# Values estimated by a neural network for real and hypothetical materials (not calculations)

ML-r²SCAN+rVV10 run on MoMg₂ (I4/mmm, no. 139), (103) facet finished: E_surf = 1.26 J/m²
ML-r2SCAN meta-GGA run on YB3C3 (R-3c), (01-18) surface finished: E_surf = 1.60 J/m²
ML-r2SCAN meta-GGA run on MgBa₂P₂ (Ibam, no. 72), (101) facet finished: E_surf = 0.60 J/m²
ML-r²SCAN+rVV10 run on hexaiodobenzene (C₆I₆), (001) facet finished: E_surf = 0.14 J/m²
ML-r2SCAN meta-GGA run on NpSc₂O₆ (C2/m, no. 12), (111̄) facet finished: E_surf = 0.78 J/m²
ML-r2SCAN meta-GGA run on AlAsO₄ (P4̄3m, no. 215), (111) facet finished: E_surf = 1.07 J/m²
ML-r2SCAN meta-GGA run on Ga₃Ru₄Nb (Im3̄m, no. 229), (210) facet finished: E_surf = 2.47 J/m²
ML-r2SCAN meta-GGA run on RuSi₃B₄C₃ (P3m1, no. 156), (112̄0) facet finished: E_surf = 2.57 J/m²
ML-r²SCAN+rVV10 run on CO (Pnma), (010) surface finished: E_surf = 0.08 J/m²
ML-r2SCAN meta-GGA run on NaGeB3 (R-3m), (0001) surface finished: E_surf = 1.12 J/m²
ML-r2SCAN meta-GGA run on AgBS₂O₈ (P4/ncc, no. 130), (101) facet finished: E_surf = 0.27 J/m²
ML-r2SCAN meta-GGA run on Mg3CdTe4 (P-43m), (111) surface finished: E_surf = 0.50 J/m²